Values estimated by a neural network (not calculations):

Compound & Space group & Theory & Remark & Estimated VBM–CBM gap [eV] \\
\hline
Sr12CoMn3Zr16O48 & P1 & ML-hybrid DFT (HSE06) & - & 3.20 \\
C10H21NO3 & P21 & ML-hybrid DFT (HSE06) & - & 6.82 \\
Na5CaTaP4 & Cc & ML-hybrid DFT (HSE06) & - & 2.12 \\
ZnCuTe3O8 & C2 & ML-hybrid DFT (HSE06) & - & 3.67 \\
CaEr2S4 & Pnma & ML-hybrid DFT (HSE06) & 4f levels left out & 2.50 \\
SrTb2Tm6S9O4 & Pnma & ML-hybrid DFT (HSE06) & 4f levels left out & 2.81 \\
La4AlIr2RhO12 & C2/m & ML-hybrid DFT (HSE06) & - & 2.53 \\
V6Fe6Co2P7 & P3m1 & ML-hybrid DFT (HSE06) & - & 0.00 \\
NaY2MgB3O9 & P2/m & ML-hybrid DFT (HSE06) & - & 6.37 \\
GdCO3 & P21/c & ML-G0W0 with spin-orbit coupling & - & 7.08 \\
Ba2InAlO5 & Imma & ML-hybrid DFT (HSE06) & - & 3.33 \\
NaLi2Tl3Cu2In2S10 & C2 & ML-hybrid DFT (HSE06) & - & 1.12 \\
NaLiGa2Ge2Se8 & P-4 & ML-G0W0 with spin-orbit coupling & - & 3.33 \\
Cs9Rb3Cd6Sn2Ge4 & Pm & ML-hybrid DFT (HSE06) & - & 0.65 \\
Cs8In3I2Br23 & R3 & ML-hybrid DFT (HSE06) & - & 2.44 \\
Ag2BeGeSe4 & I-42m & ML-HSEsol & - & 0.83 \\
Sc2NbSn4Pt4Rh & P-1 & ML-hybrid DFT (HSE06) & - & 0.34 \\
Tl3Se2S2Br & Pnma & ML-hybrid DFT (HSE06) & - & 1.62 \\
Mg2AsBr & I-42d & ML-DD-RSH-CAM with spin-orbit coupling & - & 3.22 \\
TlZr2(P2O7)2 & P-1 & ML-hybrid DFT (HSE06) & - & 2.13 \\
HgAu2Se2 & C2/m & ML-G0W0 with spin-orbit coupling & - & 2.00 \\
La2Pb2O7 & Fd-3m & ML-hybrid DFT (HSE06) & - & 2.33 \\
RbTaTeO6 & P4122 & ML-hybrid DFT (HSE06) & - & 4.14 \\
Y4In3Te8 & C2/m & ML-hybrid DFT (HSE06) & - & 0.00 \\